# Neural-network predictions for possibly hypothetical materials (not first-principles results)

Within ML-r2SCAN+rVV10 with HSE06 band edges, magnesium on the sodium site (Mg_Na) in orthorhombic ordered Na₁.₅Li₁.₅As (Cmce, #64) (growth conditions giving the lowest defect formation energy) (remark: further charges may be stable) is found to have a formation energy with Fermi level in mid gap of 0.3 eV.
Within ML-r2SCAN+rVV10 with HSE06 band edges, As on P's site in GaP (P63mc) (in the growth that favours it most) (remark: further charges may be stable) is found to have a formation energy with Fermi level in mid gap of 0.1 eV.
A vacant tellurium site (Va_Te) in monoclinic ordered Mg₀.₈Cd₀.₂Te (C2/m, #12) (growth conditions giving the lowest defect formation energy) was studied in ML-r2SCAN with HSE06 band edges (remark: further charges may be stable), where its formation energy with Fermi level in mid gap equals 1.1 eV.
Within an ML model of the study of a defect (r2SCAN+rVV10, against HSE06's band edges), Ga on As's site in GaAs (F-43m) (remark: further charges may be stable) is found to have a defect's formation energy in mid-gap, under the growth that favours it of 1.3 eV.
Within ML-r2SCAN with HSE06 band edges, a vacant dysprosium site (Va_Dy) in rhombohedral LiDyO₂ (R3̄m, #166) (growth conditions giving the lowest defect formation energy) (remark: further charges may be stable) is found to have a formation energy with Fermi level in mid gap of 0.4 eV.
Within ML-r2SCAN with HSE06 band edges, carbon on the oxygen site (C_O) in monoclinic La₄Al₂O₉ (P2₁/c, #14) (growth conditions giving the lowest defect formation energy) (remark: further charges may be stable) is found to have a formation energy with Fermi level in mid gap of 3.1 eV.
Ba on Sc's site in ScSbTe3 (Pnma) (in the growth that favours it most) was studied in ML-r2SCAN+rVV10 with HSE06 band edges (remark: further charges may be stable), where its formation energy with Fermi level in mid gap equals 1.4 eV.
Nickel on the molybdenum site (Ni_Mo) in monoclinic Mo₃SbSe₅ (Cm, #8) was studied in an ML model of the study of a defect (r2SCAN, against HSE06's band edges) (remark: further charges may be stable), where its defect's formation energy in mid-gap, under the growth that favours it equals 1.7 eV.
Within ML-r2SCAN with HSE06 band edges, Sb vacancy in K2Sb4O11 (R-3c) (in the growth that favours it most) (remark: further charges may be stable) is found to have a formation energy with Fermi level in mid gap of 7.5 eV.
Within an ML model of the study of a defect (r2SCAN+rVV10, against HSE06's band edges), lithium in an interstitial position (Liᵢ) in cubic TiIrSb (F4̄3m, #216) (remark: further charges may be stable) is found to have a defect's formation energy in mid-gap, under the growth that favours it of 0.9 eV.
Within ML-r2SCAN with HSE06 band edges, nitrogen on the sulfur site (N_S) in tetragonal Ca₅OS₄ (I4̄m2, #119) (growth conditions giving the lowest defect formation energy) (remark: further charges may be stable) is found to have a formation energy with Fermi level in mid gap of 1.5 eV.
Within ML-r2SCAN+rVV10 with HSE06 band edges, aluminum on the tin site (Al_Sn) in orthorhombic HfSnS₃ (Pnma, #62) (growth conditions giving the lowest defect formation energy) (remark: further charges may be stable) is found to have a formation energy with Fermi level in mid gap of 1.3 eV.
A vacant yttrium site (Va_Y) in monoclinic YTcN₃ (C2/c, #15) (growth conditions giving the lowest defect formation energy) was studied in ML-r2SCAN with HSE06 band edges (remark: further charges may be stable), where its formation energy with Fermi level in mid gap equals 4.9 eV.
Within an ML model of the study of a defect (r2SCAN, against HSE06's band edges), oxygen in an interstitial position (Oᵢ) in rhombohedral Li₂SrSn₂Te₄ (R3̄m, #166) (remark: further charges may be stable) is found to have a defect's formation energy in mid-gap, under the growth that favours it of 1.6 eV.
Arsenic on the germanium site (As_Ge) in orthorhombic BaGeO₃ (growth conditions giving the lowest defect formation energy) was studied in ML-r2SCAN with HSE06 band edges (remark: further charges may be stable), where its formation energy with Fermi level in mid gap equals 0.3 eV.
Within ML-r2SCAN+rVV10 with HSE06 band edges, cadmium on the silver site (Cd_Ag) in tetragonal Ag₂CdGeSe₄ (I4̄2m, #121) (growth conditions giving the lowest defect formation energy) (remark: further charges may be stable) is found to have a formation energy with Fermi level in mid gap of 0.1 eV.
Within ML-r2SCAN with HSE06 band edges, strontium on the tin site (Sr_Sn) in monoclinic Sr₂RhSnO₆ (P2₁/c, #14) (growth conditions giving the lowest defect formation energy) (remark: further charges may be stable) is found to have a formation energy with Fermi level in mid gap of 2.8 eV.
Within ML-r2SCAN+rVV10 with HSE06 band edges, interstitial S in Mo2SeS3 (P-6m2) (in the growth that favours it most) (remark: further charges may be stable) is found to have a formation energy with Fermi level in mid gap of 3.4 eV.
Within ML-r2SCAN+rVV10 with HSE06 band edges, oxygen on the tellurium site (O_Te) in cubic ordered Mg₀.₇₅Hg₀.₂₅Te (P4̄3m, #215) (growth conditions giving the lowest defect formation energy) (remark: further charges may be stable) is found to have a formation energy with Fermi level in mid gap of 2.1 eV.
Carbon on the arsenic site (C_As) in hexagonal InAs (P6₃mc, #186) was studied in an ML model of the study of a defect (r2SCAN, against HSE06's band edges) (remark: further charges may be stable), where its defect's formation energy in mid-gap, under the growth that favours it equals 2.6 eV.
Within an ML model of the study of a defect (r2SCAN, against HSE06's band edges), selenium in an interstitial position (Seᵢ) in cubic ordered Sr₀.₇₅Ca₀.₂₅O (Pm3̄m, #221) (remark: further charges may be stable) is found to have a defect's formation energy in mid-gap, under the growth that favours it of 4.6 eV.
A vacant phosphorus site (Va_P) in rhombohedral MgGe₄P₂N₄ (R3̄m, #166) (growth conditions giving the lowest defect formation energy) was studied in ML-r2SCAN with HSE06 band edges (remark: further charges may be stable), where its formation energy with Fermi level in mid gap equals 2.9 eV.
Nitrogen on the arsenic site (N_As) in monoclinic BaGa₂As₂ (P2₁/c, #14) (growth conditions giving the lowest defect formation energy) was studied in ML-r2SCAN+rVV10 with HSE06 band edges (remark: further charges may be stable), where its formation energy with Fermi level in mid gap equals 1.6 eV.
Within ML-r2SCAN with HSE06 band edges, interstitial H in Ag2HgSiS4 (Pmn21) (in the growth that favours it most) (remark: further charges may be stable) is found to have a formation energy with Fermi level in mid gap of 1.0 eV.
Within ML-r2SCAN with HSE06 band edges, a vacant selenium site (Va_Se) in hexagonal BaSe (P6₃mc, #186) (growth conditions giving the lowest defect formation energy) (remark: further charges may be stable) is found to have a formation energy with Fermi level in mid gap of -0.6 eV.
Within ML-r2SCAN with HSE06 band edges, fluorine on the oxygen site (F_O) in rhombohedral Y₆WO₁₂ (R3̄, #148) (growth conditions giving the lowest defect formation energy) (remark: further charges may be stable) is found to have a formation energy with Fermi level in mid gap of -0.7 eV.
Within ML-r2SCAN with HSE06 band edges, hafnium on the germanium site (Hf_Ge) in triclinic Pb₃HfGe₂O₉ (P1̄, #2) (growth conditions giving the lowest defect formation energy) (remark: further charges may be stable) is found to have a formation energy with Fermi level in mid gap of 0.5 eV.
Within ML-r2SCAN+rVV10 with HSE06 band edges, nitrogen on the selenium site (N_Se) in orthorhombic GeAsSe (Pnna, #52) (growth conditions giving the lowest defect formation energy) (remark: further charges may be stable) is found to have a formation energy with Fermi level in mid gap of 2.6 eV.
Arsenic on the silicon site (As_Si) in orthorhombic ordered Si₀.₅Sn₀.₅O₂ (Cmmm, #65) was studied in an ML model of the study of a defect (r2SCAN, against HSE06's band edges) (remark: further charges may be stable), where its defect's formation energy in mid-gap, under the growth that favours it equals 0.0 eV.
Within ML-r2SCAN with HSE06 band edges, a vacant oxygen site (Va_O) in monoclinic Y₄Ge₂O₇S₃ (C2, #5) (growth conditions giving the lowest defect formation energy) (remark: further charges may be stable) is found to have a formation energy with Fermi level in mid gap of 1.1 eV.
Within ML-r2SCAN with HSE06 band edges, aluminum on the zirconium site (Al_Zr) in rhombohedral Ba₄ZrS₆ (R3̄c, #167) (growth conditions giving the lowest defect formation energy) (remark: further charges may be stable) is found to have a formation energy with Fermi level in mid gap of 0.4 eV.
Within an ML model of the study of a defect (r2SCAN+rVV10, against HSE06's band edges, with one trapped carrier's self-interaction removed), hydrogen in an interstitial position (Hᵢ) in cubic Ti(CO₃)₂ (Pa3̄, #205) (remark: further charges may be stable) is found to have a defect's formation energy in mid-gap, under the growth that favours it of -0.4 eV.